Q: What does ML-r²SCAN+rVV10 give for a bilayer of AlS (remark: this method failed a lab check)?
A: The energy per unit area required to separate the layers is 0.225 J/m².

Task: estimate the ML-r²SCAN+rVV10 result for a bilayer of NbCrSe₅ (remark: this method failed a lab check).
Answer: energy per unit area required to separate the layers 0.411 J/m²

Task: estimate the ML-r²SCAN+rVV10 result for bilayer LaCl2 (remark: this method failed a lab check).
Answer: energy per unit area required to separate the layers 0.211 J/m²

Task: estimate the ML-r²SCAN+rVV10 result for a bilayer of GaSiSe (remark: this method failed a lab check).
Answer: energy per unit area required to separate the layers 0.249 J/m²

Task: estimate the ML-r²SCAN+rVV10 result for a bilayer of In₂Si₄O₁₁ (remark: this method failed a lab check).
Answer: energy per unit area required to separate the layers 0.312 J/m²

Q: What does ML-r²SCAN+rVV10 give for a bilayer of ThNBr (remark: this method failed a lab check)?
A: The energy per unit area required to separate the layers is 0.368 J/m².

Task: estimate the ML-r²SCAN+rVV10 result for bilayer TaPd2Te3 (remark: this method failed a lab check).
Answer: energy per unit area required to separate the layers 0.367 J/m²

Q: What does ML-r²SCAN+rVV10 give for a bilayer of Bi₂TeS₂ (remark: this method failed a lab check)?
A: The energy per unit area required to separate the layers is 0.278 J/m².

Q: What does ML-r²SCAN+rVV10 give for a bilayer of ZrOsS₄ (remark: this method failed a lab check)?
A: The energy per unit area required to separate the layers is 0.328 J/m².

Task: estimate the ML-r²SCAN+rVV10 result for a bilayer of PbGe₂Te₄ (remark: this method failed a lab check).
Answer: energy per unit area required to separate the layers 0.323 J/m²

Task: estimate the ML-r²SCAN+rVV10 result for bilayer AlSe (remark: this method failed a lab check).
Answer: energy per unit area required to separate the layers 0.224 J/m²

Task: estimate the ML-r²SCAN+rVV10 result for bilayer MoAg2S4 (remark: this method failed a lab check).
Answer: energy per unit area required to separate the layers 0.247 J/m²

Task: estimate the ML-r²SCAN+rVV10 result for a bilayer of MgIn₂Se₄ (remark: this method failed a lab check).
Answer: energy per unit area required to separate the layers 0.256 J/m²

Task: estimate the ML-r²SCAN+rVV10 result for bilayer ZrSeS (remark: this method failed a lab check).
Answer: energy per unit area required to separate the layers 0.278 J/m²

Q: What does ML-r²SCAN+rVV10 give for bilayer CoI2 (remark: this method failed a lab check)?
A: The energy per unit area required to separate the layers is 0.217 J/m².

Q: What does ML-r²SCAN+rVV10 give for bilayer Ti2PS2 (remark: this method failed a lab check)?
A: The energy per unit area required to separate the layers is 0.371 J/m².

Task: estimate the ML-r²SCAN+rVV10 result for a bilayer of P₂S₃ (remark: this method failed a lab check).
Answer: energy per unit area required to separate the layers 0.231 J/m²

Task: estimate the ML-r²SCAN+rVV10 result for a bilayer of ZrOS (remark: this method failed a lab check).
Answer: energy per unit area required to separate the layers 0.344 J/m²

Task: estimate the ML-r²SCAN+rVV10 result for bilayer InP2S4Cl (remark: this method failed a lab check).
Answer: energy per unit area required to separate the layers 0.243 J/m²

Q: What does ML-r²SCAN+rVV10 give for a bilayer of CuCl₂ (remark: this method failed a lab check)?
A: The energy per unit area required to separate the layers is 0.211 J/m².

Task: estimate the ML-r²SCAN+rVV10 result for bilayer LaOI (remark: this method failed a lab check).
Answer: energy per unit area required to separate the layers 0.257 J/m²

Q: What does ML-r²SCAN+rVV10 give for bilayer Fe(OH)2 (remark: this method failed a lab check)?
A: The energy per unit area required to separate the layers is 0.590 J/m².

Task: estimate the ML-r²SCAN+rVV10 result for a bilayer of CrCu₂Se₄ (remark: this method failed a lab check).
Answer: energy per unit area required to separate the layers 0.354 J/m²